# Estimates from a network trained on simulations for possibly hypothetical materials (not calculations)

## In0.8125Ga0.1875As0.6875P0.3125/In0.8125Al0.125Ga0.0625As0.75Sb0.25 heterojunction on a (001) InP substrate
ML-HSE06+SOC results
remark: this method failed a lab check
valence band lineup (In0.8125Ga0.1875As0.6875P0.3125 measured from In0.8125Al0.125Ga0.0625As0.75Sb0.25): -0.45 eV

## In0.75Al0.0625Ga0.1875P/SiSn (Sn content 3.125%) heterojunction on a (001) ZnSe substrate
ML-HSE06+SOC results
remark: this method failed a lab check
valence band lineup (In0.75Al0.0625Ga0.1875P measured from Si0.96875Sn0.03125): -0.32 eV

## In0.0625Al0.8125Ga0.125As/GaAs heterojunction on a (110) MgS substrate
ML-HSE06+SOC results
remark: this method failed a lab check
valence band lineup (In0.0625Al0.8125Ga0.125As measured from GaAs): -0.43 eV

## In0.1875Al0.375Ga0.4375Sb/GaAsSb (Sb content 93.75%) heterojunction on a (001) GaSb substrate
ML-HSE06+SOC results
remark: this method failed a lab check
valence band lineup (In0.1875Al0.375Ga0.4375Sb measured from GaAs0.0625Sb0.9375): -0.08 eV

## InGaAs (In content 12.5%)/AlGaAs (Al content 93.75%) heterojunction on a (001) In0.3125Ga0.6875P substrate
ML-HSE06+SOC results
remark: this method failed a lab check
valence band lineup (In0.125Ga0.875As measured from Al0.9375Ga0.0625As): 0.62 eV

## In0.75Ga0.25As0.8125Sb0.1875/Al0.75Ga0.25As0.3125Sb0.6875 heterojunction on a (001) GaAs0.0625Sb0.9375 substrate
ML-HSE06+SOC results
remark: this method failed a lab check
valence band lineup (In0.75Ga0.25As0.8125Sb0.1875 measured from Al0.75Ga0.25As0.3125Sb0.6875): 0.00 eV

## AlGaAs (Al content 12.5%)/In0.0625Al0.875Ga0.0625As heterojunction on a (001) AlAs substrate
ML-HSE06+SOC results
remark: this method failed a lab check
valence band lineup (Al0.125Ga0.875As measured from In0.0625Al0.875Ga0.0625As): 0.42 eV

## HgCdS (Hg content 31.25%)/InAlAs (In content 43.75%) heterojunction on a (001) GaAs substrate
ML-HSE06+SOC results
remark: this method failed a lab check
valence band lineup (Hg0.3125Cd0.6875S measured from In0.4375Al0.5625As): -0.89 eV

## Al0.875Ga0.125Sb/In0.875Al0.0625Ga0.0625As on InAs(001)
ML-HSE06+SOC results
remark: this method failed a lab check
valence band lineup (Al0.875Ga0.125Sb measured from In0.875Al0.0625Ga0.0625As): 0.29 eV

## GaAs0.5625P0.4375/In0.625Al0.25Ga0.125As0.3125P0.6875 on GaAs(001)
ML-HSE06+SOC results
remark: this method failed a lab check
valence band lineup (GaAs0.5625P0.4375 measured from In0.625Al0.25Ga0.125As0.3125P0.6875): 0.19 eV

## InGaP (In content 31.25%)/InGaP (In content 56.25%) heterojunction on a (001) GaP substrate
ML-HSE06+SOC results
remark: this method failed a lab check
valence band lineup (In0.3125Ga0.6875P measured from In0.5625Ga0.4375P): -0.08 eV

## InP/Hg0.3125Mg0.6875S on In0.55Ga0.45As(001)
ML-HSE06+SOC results
remark: this method failed a lab check
valence band lineup (InP measured from Hg0.3125Mg0.6875S): 0.99 eV